ML estimates (not calculations)

C12H18N2O2 (C2/c), O migration by the vacancy mechanism, charge: -2, path: the easiest | ML-r2SCAN on a learned potential's paths | migration energy: 1.30 eV
ordered RaZr$_{0.75}$Ti$_{0.25}$O$_3$ (I4mm), migration of the Ra interstitial, ion charge: 2, path: the easiest | ML-HSE06 on a learned potential's paths | migration energy: 0.11 eV